Formula & Space group & System & Method & Remark & Acceptor level (−1/0) above Ev [eV] \\
\hline
lithium orthothioborate & Pnma & Si atom occupying a B lattice site (Si_B) & ML-r2SCAN with HSE06 band edges & further charges may be stable & 2.81 \\
orthorhombic calcium stannate & - & Li atom occupying a Ca lattice site (Li_Ca) & ML-r2SCAN with HSE06 band edges & further charges may be stable & 1.13 \\